formula	space group	case	theory	remark	result
orthorhombic Te₂SO₇(010)/cubic hafnium nitride (100) stack	-	-	ML-r²SCAN+rVV10	this method failed a lab check	work of separation 1.6 J/m²
La4N3	R-3m	-	ML-PBEsol	-	formation energy -1.3 eV per atom
GaAsP (12.5% P)/gallium arsenide heterostructure on a (001) GaSb substrate	-	-	ML-HSE06 + SOC	this method failed a lab check	electron barrier from the first layer into the second 0.0 eV
rhodium(111) bonded to Fe2P-structured palladium silicide (112̄1)	-	-	ML-r²SCAN+rVV10	this method failed a lab check	work of separation 4.0 J/m²
tetragonal Ag1 Bi1 Pd5(1 1 2) slab	P4/mmm, no. 123	-	ML-r²SCAN	-	work function 4.8 eV
6H-SiC(0001) contacted by VAu₂	-	-	ML-r²SCAN with HSE06 band edges	this method failed a lab check	electron barrier 1.4 eV
trigonal B2 K3 Nb3 O12	P31m, no. 157	-	ML-r²SCAN	-	hole mass 6 m_e
tetragonal Ag4 Rh1(1 1 0) slab	I4/m, no. 87	-	ML-r²SCAN+rVV10	-	work function 4.4 eV
triclinic Li₄FeO₄(OH)₃·2H₂O	P1̄, no. 2	-	ML-r²SCAN	-	bulk modulus 39 GPa
rhombohedral Al1 Co1 Cu1 Hf1(101̄4) slab	R3̄m, no. 166	-	ML-RPBE	-	adsorption energy of O by RPBE -2.1 eV
rhombohedral Cl12 Mo1 Zr6(101̄1) slab	R3̄, no. 148	-	ML-r²SCAN+rVV10	-	surface energy 0.3 J/m²
monoclinic BaNiP₂O₇ (barium nickel pyrophosphate)	P2₁/c, no. 14	neutral vacancy on the Ba sublattice (V_Ba), Ba-rich	ML-r²SCAN+U	-	formation energy 11.7 eV
Y4MgSe7	Cm	-	ML-HSE06	-	electronic permittivity 6.9
tetragonal lithium hydroxide (001)/tetragonal tin(IV) fluoride (001) heterojunction	-	-	ML-r²SCAN+rVV10 with HSE06 band edges	-	valence offset (film less substrate) 4.7 eV
Ge4H6O3N2	P212121	-	ML-r²SCAN+D4	-	static dielectric constant 6.1
cubic zinc selenide (111)A/cubic MgSe₂(100) heterojunction	-	-	ML-r²SCAN+rVV10 with HSE06 band edges	-	valence offset (film less substrate) 0.0 eV